Calculated results with some random noise added

formula  symmetry  system  method  remark  result
monoclinic HfO2  P21/c  vacancy of Hf next to a vacancy of O  approximate HSE06 hybrid DFT  v_Hf–v_O(-4) may not be converged; v_Hf(-4) may not be converged  binding energy (positive if they attract) (v_Hf(-4) + v_O(0) → v_Hf–v_O(-4)) 0.6 eV
beta-Si3N4  -  Hf–vacancy complex (Hf_Si–Vac_N)  approximate HSE06 hybrid DFT  -  transition level above valence band (+3/+1) 0.02 eV
wurtzite AlN  P63mc  Li–H complex (Li_Al–H_i)  approximate HSE06 hybrid DFT  -  binding energy (positive if they attract) (Li_Al(0) + H_i(+1) → Li_Al–H_i(+1)) 1.49 eV
fcc Au  Fm-3m  vacancy-mediated Mn diffusion on the Au sublattice  approximate r2SCAN meta-GGA  -  migration barrier (in all three dimensions) 0.57 eV
HfZrO4  Pc  C–La complex (C_O–La_Hf), an ordered alloy  approximate HSE06 hybrid DFT  the host may rearrange around C_O–La_Hf(+5); C_O–La_Hf(+5) may not be converged  transition level above valence band (+5/+1) 3.26 eV
rhombohedral LaAlO3  R-3c  vacancy–H complex (Vac_Al–H_i)  approximate HSE06 hybrid DFT  at or just beyond a band edge in HSE06  transition level above valence band (-2/-4) 5.26 eV
HfSiO4  I41/amd  Ti on Hf's site next to a vacancy of Si  approximate HSE06 hybrid DFT  Ti_Hf–v_Si can rearrange into a lower defect; v_Si can rearrange into a lower defect  binding energy (positive if they attract) (Ti_Hf(0) + v_Si(-3) → Ti_Hf–v_Si(-3)) 1.25 eV
wurtzite GaN  P63mc  vacancy of Ga next to interstitial F  approximate HSE06 hybrid DFT  v_Ga–F_i can rearrange into a lower defect; F_i can rearrange into a lower defect  binding energy (positive if they attract) (Fermi level at mid-gap) 1.72 eV
diamond cubic Si  -  Zn–Zn complex (Zn_Si–Zn_Si)  approximate HSE06 hybrid DFT  -  binding energy (positive if they attract) (between neutral defects) 1.44 eV
rutile GeO2  P42/mnm  Al on Ge's site next to Ga on Ge's site  approximate HSE06 hybrid DFT  -  binding energy (positive if they attract) (Al_Ge(-1) + Ga_Ge(-1) → Al_Ge–Ga_Ge(-2)) -0.3 eV
m-ZrO2  -  C–Sr complex (C_O–Sr_Zr)  approximate HSE06 hybrid DFT  the host may rearrange around C_O(+4)  binding energy (positive if they attract) (C_O(+4) + Sr_Zr(-2) → C_O–Sr_Zr(+2)) 1.65 eV
beta-Ga2O3  -  C–Cl complex (C_O–Cl_O)  approximate HSE06 hybrid DFT  C_O–Cl_O(+5) may not be converged; the host may rearrange around C_O–Cl_O(+5)  binding energy (positive if they attract) (C_O(+4) + Cl_O(+1) → C_O–Cl_O(+5)) -1.05 eV